{"compound": "hexagonal Ni6NbZr", "space_group": "P-6m2", "method": "ML-r2SCAN meta-GGA", "spectral reflectance R(λ) at 650 nm [%]": 61.8}
{"compound": "Mg8Pt4B", "space_group": "Fd-3m", "method": "ML-r2SCAN meta-GGA", "spectral reflectance R(λ) at 650 nm [%]": 64.5}
{"compound": "tetragonal GaMn6ZrSi5", "space_group": "I-42m", "method": "ML-r2SCAN meta-GGA", "spectral reflectance R(λ) at 650 nm [%]": 51.8}
{"compound": "cubic Ir13ZnY18", "space_group": "Fm-3m", "method": "ML-r2SCAN meta-GGA", "spectral reflectance R(λ) at 650 nm [%]": 56.7}
{"compound": "tetragonal PtNbTiHf", "space_group": "P4mm", "method": "ML-r2SCAN meta-GGA", "spectral reflectance R(λ) at 650 nm [%]": 64.6}
{"compound": "monoclinic Zn2Au8Ca", "space_group": "C2/m", "method": "ML-r2SCAN meta-GGA", "spectral reflectance R(λ) at 650 nm [%]": 74.3}
{"compound": "ScPtAuGa", "space_group": "F-43m", "method": "ML-r2SCAN meta-GGA", "spectral reflectance R(λ) at 650 nm [%]": 73.6}
{"compound": "ZrSnSb", "space_group": "I4/mmm", "method": "ML-r2SCAN meta-GGA", "spectral reflectance R(λ) at 650 nm [%]": 49.0}
{"compound": "orthorhombic InAg3La2", "space_group": "Fmmm", "method": "ML-r2SCAN meta-GGA", "spectral reflectance R(λ) at 650 nm [%]": 63.4}
{"compound": "tetragonal F5Ti4Ga", "space_group": "P4/mmm", "method": "ML-r2SCAN meta-GGA", "spectral reflectance R(λ) at 650 nm [%]": 45.5}
{"compound": "tetragonal Cr4Zr5Te", "space_group": "I4/m", "method": "ML-r²SCAN+rVV10", "spectral reflectance R(λ) at 650 nm [%]": 53.2}
{"compound": "orthorhombic IrYbB", "space_group": "Pnma", "method": "ML-r2SCAN meta-GGA", "spectral reflectance R(λ) at 650 nm [%]": 46.7}